1. CsCaScCl₆ in P312, trigonal: ML-r²SCAN+rVV10 predicted band-gap energy 4.6 eV
2. NiIr₂PdRh₅ in P1̄, triclinic: ML-DFT-r2SCAN plasma frequency ωp 4.6 eV